{"formula": "tetragonal MgF₂(101)/rhombohedral RbErO₂(101̄4)", "xc": "ML-r2SCAN+rVV10 with HSE06 band edges", "remark": "4f levels left out", "band offset VBM(MgF₂) − VBM(RbErO₂) [eV]": -4.02}
{"formula": "Y2C on CdS(0001)", "xc": "ML-r2SCAN meta-GGA", "specific interface energy γ_i [J/m²]": -3.34}
{"formula": "CdNi2Te3", "sg": "Imm2", "xc": "ML-HSEsol", "predicted electronic band gap [eV]": 0.04}
{"formula": "Fe₃Os gate electrode on amorphous Al₂O₃", "xc": "ML-r2SCAN meta-GGA", "remark": "a learned potential made the glass", "unrelaxed W_ad [J/m²]": 1.91}